# A fitted model's guesses for real and hypothetical materials (not calculations)

* monoclinic ordered CuAlTe0.5S1.5 (space group No. 5), interstitial bromine (Br_i): ML-r2SCAN, against HSE06's band edges defect's deepest level, from the nearer band edge 1.0 eV
* NbSSeI2 (space group C2/m): ML-r2SCAN+D4 density 5.1 g/cm³
* Pd2AuZr3 (space group R-3m): ML-r²SCAN resistivity times mean free path along best axis 12 ×10⁻¹⁶ Ω m²
* tetragonal ThNF (space group No. 129): ML-r2SCAN+rVV10 shifted to the HSE06 gap refractive index at 589 nm (across c) 2.4